ordered Hf0.25Ti0.75N (R-3m), (01-18) face
functional: ML-RPBE
E_ads(O) from RPBE: -0.88 eV

SrPF7 (P-1)
functional: ML-r2SCAN meta-GGA
effective mass of electrons: 0.64 m₀

HfGe/ZnO(0001)
functional: ML-r2SCAN meta-GGA
energy per unit interface area: -3.18 J/m2

glassy YAlTaOx (Y:Al:Ta = 48:33:19)
functional: ML-r2SCAN+rVV10
remark: a learned potential made the glass
formation energy E_f: -3.52 eV per atom

Zr9S2(110) [I4_1/amd] deposited on PbZrO3(001) [Pbam]
functional: ML-r2SCAN+rVV10 with HSE06 band edges
remark: this method failed a lab check
electron barrier height: 0.34 eV

In(110) [I4/mmm] deposited on GaAsO4(01-12) [P3_121]
functional: ML-r2SCAN+rVV10 with HSE06 band edges
remark: this method failed a lab check
electron barrier height: 1.08 eV

lanthanum orthophosphate (I4_1/a)
functional: ML-r2SCAN+rVV10
G-modulus: 56 GPa

Zr4SiN3 (Pm-3m), silicon–nitrogen anti-site defect pair, charge: 0
functional: ML-r2SCAN meta-GGA
E_f (close antisite pair): 3.52 eV

NbIr(101) [P4/mmm] deposited on BaSnO3(100) [Pm-3m]
functional: ML-r2SCAN+rVV10 with HSE06 band edges
remark: this method failed a lab check
electron barrier height: -0.60 eV

AlIn4Mg10Na5Te20 (P2_1), (102) face
functional: ML-r2SCAN+rVV10
ionization potential (IP): 5.41 eV

AlGaAs (Al fraction 0.4375)/AlGaAs (Al fraction 0.25) interface on AlAs0.4375P0.5625(001)
functional: ML-HSE06 + spin-orbit coupling
remark: this method failed a lab check
conduction band step from Al0.4375Ga0.5625As to Al0.25Ga0.75As: -0.02 eV

Ca0.5Pb0.5HfO3/BaSnO3 interface on SrTiO3(001)
functional: an ML model of a dielectric-dependent hybrid + spin-orbit coupling
remark: this method failed a lab check
conduction band step from Ca0.5Pb0.5HfO3 to BaSnO3: -2.38 eV

melt-quenched amorphous Ca–Ga–W–Ti (65 at.% Ca, 24 at.% Ga, 6 at.% W and 5 at.% Ti)
functional: ML-r2SCAN meta-GGA
remark: a learned potential made the glass
formation energy E_f: 0.01 eV per atom

Sn4BaS8 (C2/m)
functional: ML-r2SCAN+rVV10
formation enthalpy: -0.76 eV per atom

GaAsP (P fraction 0.6875)/GaP interface on GaP0.875Sb0.125(001)
functional: ML-HSE06 + spin-orbit coupling
remark: this method failed a lab check
valence band step from GaP to GaAs0.3125P0.6875: 0.12 eV

Ga3In2As3S3 (Pmm2), (010) face
functional: ML-r2SCAN+rVV10
ionization potential (IP): 5.99 eV